Task: estimate the ML-MS2 result for orthorhombic Ag₅Au₃GePt₄ [No. 55].
Answer: predicted bandgap energy 0.0 eV

Task: estimate the ML-r2SCAN with HSE06's shift result for amorphous Ta83W12Ti5 oxide (remark: a learned potential made the glass; this method failed a lab check).
Answer: predicted Tauc band gap 4.3 eV